These calculated values have been blurred a little, so none is exact.

In approximate HSE, the binding energy (positive if they attract) (Sn_Si(0) + Ni_i(0) → Sn_Si–Ni_i(0)) associated with Sn on Si's site next to interstitial Ni in diamond cubic Si (Fd-3m) (remark: Sn_Si–Ni_i(0) is lower with its parts further apart) is about -0.34 eV.
Modelling a S_O-S_O pair in α-quartz SiO2 with approximate HSE, one finds that the transition level above valence band (+1/0) is about 2.42 eV.
The value we adopt for the approximate HSE binding energy (positive if they attract) (between neutral defects) of a Ta_Hf-V_Hf pair in ordered Hf0.5Zr0.5O2 (Pc, no. 7, chemically ordered alloy) (remark: the host may rearrange around Ta_Hf–v_Hf(0); v_Hf(0) can rearrange into a lower defect; the host may rearrange around v_Hf(0); v_Hf can rearrange into a lower defect) is about 3.45 eV.
In this work, the electron barrier from the lower sheet into the upper for GaTe on PbI2 at the approximate r2SCAN+rVV10 with HSE06 band edges level is 0.62 eV.
Going by approximate r2SCAN (VASP, relaxed), the shift of the electron barrier for the boron dopant occupying silicon site 4 (surrounded by 3 Ti, 1 Ge and 2 Si) in the film of an a-Ti0.50(Si,Ge)0.50-on-Si0.5Ge0.5 contact (wide sample 9) should be about 0.03 eV.
Going by approximate HSE06 + spin-orbit coupling, the hole barrier from the first layer into the second for the interface of In0.8125Al0.1875As0.625Sb0.375 with In0.375Ga0.625As0.5Sb0.5, strained to GaSb (001) should be 0.05 eV.
